Neural-network predictions (not calculations)

With ML-r²SCAN, we obtain for orthorhombic Mn₆GaIr (Pmmm, orthorhombic) a formation energy per atom of -0.25 eV/atom.
Calculations on a-Te₀.₅₅Se₀.₃Ga₀.₁₅ with ML-HSE (remark: a learned potential made the glass) yield a predicted electronic band gap ignoring tail states of 1.34 eV.
Calculations on monoclinic Se₅I₂O₁₈ (C2/c, monoclinic) with ML-r2SCAN+rVV10 yield a predicted band gap of 2.95 eV.
Calculations on tetragonal SrAl₂Se₄ (I4₁/amd, tetragonal) with ML-r²SCAN yield an electronic part of the relative permittivity at the r²SCAN level of 4.93.
With ML-r2SCAN+D4, we obtain for Nb5Cl4 (I4/m) a modulus of elasticity in shear of 29.4 GPa.
With ML-DD-r2SCANH with spin-orbit coupling, we obtain for Ba3SiO (I222) a predicted band gap of 0.62 eV.
Calculations on tetragonal VCuIr₂ (P4/mmm, tetragonal) with ML-r²SCAN yield a predicted band gap of 0.00 eV.
With ML-r²SCAN, we obtain for hexagonal LaNi₅H₇ (P6₃mc, hexagonal) a predicted band gap of 0.00 eV.
With ML-HSE, we obtain for the (01-15) surface of AuCrSe2 (R-3m) (from the bulk band edges) a valence band maximum below the vacuum level of 5.65 eV.
With ML-r2SCAN+rVV10 with HSE06 band edges, we obtain for the orthorhombic PtGe₂ (110)/tetragonal TeO₂ (100) interface (remark: this method failed a lab check) an n-SBH of 1.64 eV.
With ML-r²SCAN, we obtain for tetragonal LiPrSiO₄ (I4̄, tetragonal) (remark: 4f levels left out) a predicted band gap of 5.50 eV.
With ML-HSE, we obtain for a-Si₀.₄₈Ge₀.₂₈Se₀.₁₄Sb₀.₁ (remark: a learned potential made the glass) a predicted electronic band gap ignoring tail states of 1.69 eV.
With an ML model of a dielectric-dependent hybrid + spin-orbit coupling, we obtain for the BiAlO₃/PbGe₀.₂₅Ti₀.₇₅O₃ interface on a (001) CaTiO₃ substrate (remark: this method failed a lab check) a valence-band edge of BiAlO₃ above that of PbTi₀.₇₅Ge₀.₂₅O₃ of -0.49 eV.
Calculations on BeF2 (Fm-3m) with ML-PBE0 yield an ε(0) of 3.97.
Calculations on In0.25Ga0.75As/Al0.9375Ga0.0625As on GaAs(001) with ML-HSE06 + spin-orbit coupling (remark: this method failed a lab check) yield a valence-band edge of In₀.₂₅Ga₀.₇₅As above that of Al₀.₉₃₇₅Ga₀.₀₆₂₅As of 0.64 eV.
With ML-r²SCAN, we obtain for tetragonal Cr₂Sn₂O₇ (P4̄m2, tetragonal) (remark: without LO-TO splitting) a maximum zone-center phonon frequency (no LO-TO splitting) of 766 cm^-1.